Machine-learning estimates, not calculations

crystal  space group  system  functional  remark  result
cubic BN  -  complex of S substituting for N and an extra, interstitial Cl atom  ML-estimated HSE06  shallow levels aren't counted  transition level above valence band (+2/+1) 2.71 eV
rutile TiO2  -  substitutional Se on the O site next to the C_Ti substitutional defect  ML-estimated HSE06  shallow levels aren't counted  +2/0 charge-state transition energy above the VBM 1.36 eV
monoclinic HfO2  -  S_O-Na_i pair  ML-HSE06  shallow levels aren't counted  E(+3/+1) − E_VBM 1.84 eV
4H-SiC  P63mc  substitutional B on the C site next to an extra Fe atom between lattice sites  ML-predicted HSE06  shallow levels aren't counted  thermodynamic charge transition level (+1/0) from the valence band 1.23 eV
rock-salt MgO  -  F-on-O substitution with C substituting for Mg as its nearest neighbour  estimated HSE06  shallow levels aren't counted  position of the +3/+1 level above the VBM 3.76 eV
CaF2  Fm-3m  Zn substituting for Ca adjacent to the Cu-on-Ca substitution  surrogate HSE06  shallow levels aren't counted  -1/-3 level relative to the VBM 8.3 eV
α-quartz SiO2  -  Ge replacing a Si atom beside Ba replacing a Si atom  surrogate HSE06  shallow levels aren't counted  transition level for +2/+1 relative to the VBM 0.46 eV
θ-Al2O3  C2/m  interstitial Cu adjacent to the N_O substitutional defect  estimated HSE06  shallow levels aren't counted  transition level above valence band (0/-2) 6.52 eV
w-AlN  -  first-neighbour pair formed by substitutional Mg on the Al site and P on the N sublattice  estimated HSE06  shallow levels aren't counted  location of ε(+4/+3) above the valence band edge 0.44 eV
alpha-quartz GeO2  P3121  O on Ge's site next to S on O's site  ML-estimated HSE06  shallow levels aren't counted  transition level above valence band (0/-1) 4.23 eV
fluorite CeO2  -  1NN complex of the Ag-on-Ce substitution with an interstitial C atom  estimated HSE06  shallow levels aren't counted  ε(+2/+1) − E_V 0.85 eV
zinc-blende CdTe  -  substitutional cadmium on the tellurium sublattice paired with selenium substituting for tellurium  ML-predicted HSE06  shallow levels aren't counted  ε(+2/0) − E_V 1.08 eV
zinc-blende ZnSe  -  one W atom in place of a host Zn atom adjacent to Ga on the Se sublattice  estimated HSE06  shallow levels aren't counted  ε(+2/+1) above the valence band maximum 0.23 eV
litharge-type SnO  -  one B atom in place of a host Sn atom as a nearest neighbour of the F-on-O substitution  estimated HSE06  shallow levels aren't counted  transition level for +2/0 relative to the VBM 0.22 eV
cubic Sc2O3  -  C at a site normally held by O with one Sc atom in place of a host O atom as its nearest neighbour  estimated HSE06  shallow levels aren't counted  +1/-1 thermodynamic level (from VBM) 4.14 eV
hafnon, HfSiO4  -  La substituting for Hf next to one Ta atom in place of a host Hf atom  estimated HSE06  shallow levels aren't counted  ε(-2/-4) referenced to the valence band edge 6.87 eV
InGaZnO4  P2/m  Be-on-In substitution paired with a single Fe atom replacing In at nearest-neighbour distance, an ordered alloy  ML-predicted HSE06  shallow levels aren't counted  0/-1 charge-state transition energy above the VBM 1 eV
sinoite (Si2N2O)  -  extra, interstitial fluorine atom beside an extra, interstitial cobalt atom  estimated HSE06  shallow levels aren't counted  +1/0 ionization level above the VBM 1.66 eV
wurtzite GaN  P63mc  Be at a site normally held by Ga and an interstitial Ga atom on neighbouring sites  surrogate HSE06  shallow levels aren't counted  energy of the +2/0 transition above the valence band top 2.94 eV
bixbyite Y2O3  -  interstitial F beside Ga replacing an Y atom  ML-predicted HSE06  shallow levels aren't counted  -1/-3 ionization level above the VBM 5.3 eV
hexagonal La2O3  -  calcium substituting for lanthanum beside aluminum replacing a lanthanum atom  ML-HSE06  shallow levels aren't counted  transition level for +1/0 relative to the VBM 0.81 eV
Hf0.5Zr0.5O2 in hafnia's polar orthorhombic form, with Hf and Zr in alternate (001) planes  -  complex of P replacing a Zr atom and Ti at a Zr site  surrogate HSE06  shallow levels aren't counted  thermodynamic charge transition level (+1/0) from the valence band 3.78 eV
c-In2O3  -  one Ca atom in place of a host In atom and a single Zn atom replacing In side by side  ML-estimated HSE06  shallow levels aren't counted  transition level above valence band (-1/-2) 1.5 eV
β-Ga2O3  -  interstitial Ni atom directly beside a single Be atom replacing Ga  estimated HSE06  shallow levels aren't counted  thermodynamic charge transition level (0/-1) from the valence band 3.83 eV